Machine-learning estimates, not calculations

polar orthorhombic HfO2, extra, interstitial Be atom beside Be replacing a Hf atom by estimated HSE06 => pair binding energy for a Fermi level at mid-gap 2.27 eV
Al2O3 (R-3c), Mo migration by the interstitial mechanism, corundum, charge +1 by ML-predicted HSE06 => rate-limiting migration barrier 2.99 eV
4H-SiC, C substituting for Si as a nearest neighbour of an extra Co atom between lattice sites by ML-HSE06 => binding energy (positive if they attract) (C_Si(0) + Co_i(+1) → C_Si–Co_i(+1)) 0.91 eV